Properties predicted by machine learning for known or invented materials (not first-principles results).

[ML-HSE06] LuMo(PO₄)₃ [R3̄]: high-frequency dielectric constant = 3.2
[ML-r2SCAN] LiHf7N8 [Fm-3m], (110) surface: work function Φ = 2.6 eV
[an ML model of a dielectric-dependent hybrid with spin–orbit coupling] PbTiO₃/PbSnO₃, coherently strained to (001)-oriented LaInO₃ (remark: this method failed a lab check): valence band offset of PbTiO₃ with respect to PbSnO₃ = 0.5 eV
[ML-r²SCAN+rVV10] RbGeBr₃(101̄1) surface [R3m], from the bulk band edges: ionization potential = 4.7 eV
[ML-r²SCAN, without spin-orbit coupling, over all directions] Ca₃Al₂Si₃S₅O₇ [I4/mcm]: electron effective mass m* = 0.7 m0
[ML-r2SCAN] Ag₂ZnGeS₄ [Pc], neutral sulfur monovacancy (VS), at the S-rich extreme: energy of formation = 1.9 eV
[ML-r²SCAN+rVV10] ordered CdTe₀.₈₇₅Se₀.₁₂₅ [Imma] (remark: without LO-TO splitting): highest phonon wavenumber at q = 0 (without LO–TO splitting) = 171 1/cm
[ML-r2SCAN] BaLaSbO₅(1̄13) surface [P1̄]: ionization potential = 5.5 eV